Estimates only: a machine-learned model predicted what each named method would give, and no value below is a calculation or measurement. Some random noise has been added.

Property: work of adhesion (energy per area to part the interface into relaxed surfaces, leaving the impurity where the energy is lower); system: an overlayer of Cu(111) on Hf-ended aluminium diboride-type HfB2(0001) with Cl at a dose of 7.8e14 cm^-2 at the buried interface (remark: not checked against measurements); ML-r2SCAN value: about 0.2 J/m2.
Note that the ML-r2SCAN work of separation after relaxation for the Sn(100)/Ti-ended Ti5Si3(0001) (Mn5Si3 structure) boundary decorated with Cl at 1.25 monolayer coverage (remark: not checked against measurements) is 0.1 J/m2.
For the relaxed interfacial work of separation for Sn(100) on SiC(11-20) (4H structure) with O at a coverage of 1/3 ML where the two meet (remark: this method failed its lab check), the ML-r2SCAN+rVV10 value is 2.72 J/m2.
Method: ML-r2SCAN; property: work of separation (relaxed separated slabs minus the joined interface, per unit area, with the impurity on its preferred side); structure: V(110)/TiO2(100) (rutile structure) with 11.1 atoms/nm² of Si between film and substrate (remark: not checked against measurements); value: 0.93 J/m2.
The relaxed interfacial work of separation for Cu(001) bonded to ζ-Fe2N-type V2C(111) with 10.1 Cl atoms per square nanometre in between (remark: not checked against measurements), according to ML-r2SCAN, is about 0.6 J/m².
Result for Al(111) on calcium hexaboride-type YB6(111) with S at a coverage of 0.85 ML trapped beneath the film (remark: this method has passed no lab check, and failed one on pairs that react), ML-r2SCAN+rVV10 level, relaxed work of separation (impurity left on the energetically preferred surface): about 1.2 J/m².
The ML-r2SCAN+rVV10 result for the relaxed separation energy per unit area of the W(110)/ZrC(001) (rock salt structure) stack with F at a dose of 5.7e14 cm^-2 between the layers (remark: this method has passed no lab check, and failed one on pairs that react) is 1.6 J/m2.
ML-r2SCAN+rVV10 puts the relaxed film-substrate work of separation for the Ag(111)/Nb2O5(111) (B-type pentoxide structure) junction incorporating 1.1e15 atoms/cm² of C (remark: this method failed a lab check: a work of adhesion's change between two substrates) at 0.4 J/m².
Using ML-r2SCAN+rVV10, we find that the work of separation after relaxation for Rh(001) on β-gallia-type Ga2O3(100) with 0.56 ML of F trapped beneath the film (remark: this method failed a lab check: a work of adhesion's change between two substrates) is 0.5 J/m².
Q: What is the ML-r2SCAN relaxed film-substrate work of separation for the Cd(0001)/litharge-type SnO(001) junction incorporating S at a coverage of 1/2 ML (remark: not checked against measurements)? A: about 0.0 J/m².
Note on an interface holding F at a coverage of 0.73 ML between W(110) and Pd2Si(0001) (Fe2P structure) (remark: this method has passed no lab check, and failed one on pairs that react): separation energy per unit area (after relaxation, impurity kept on the side that minimizes the energy) with ML-r2SCAN+rVV10 is 1.0 J/m².
When the Sn(100)/β-YF3-type YF3(010) boundary decorated with H at 1.25 monolayer coverage (remark: this method failed a lab check: a work of adhesion's change between two substrates) is treated with ML-r2SCAN+rVV10, the relaxed work of separation (impurity left on the energetically preferred surface) is 0.35 J/m2.
[ML-r2SCAN] The work of separation after relaxation for the interface between Pb(001) and TaSi2(11-21) (C40 structure) containing 1.00 ML of S (remark: not checked against measurements) is about 0.5 J/m2.
Estimated relaxed work of adhesion for Li(110)/wurtzite-type ZnO(10-10) with 6.0 Cr atoms per square nanometre between film and substrate (remark: not checked against measurements) (ML-r2SCAN): 1.8 J/m2.
Within the ML-r2SCAN approximation, the work of separation (relaxed separated slabs minus the joined interface, per unit area, with the impurity on its preferred side) for the Ce(111)-on-ZrC(001) (rock salt structure) interface carrying B at a dose of 4.5e14 cm^-2 (remark: not checked against measurements) takes the value about 2.6 J/m².
System: Sn(100) on CaF2(111) (fluorite structure) with P at 1.33 monolayer coverage between them (remark: not checked against measurements); functional: ML-r2SCAN; relaxed separation energy per unit area: 0.2 J/m².
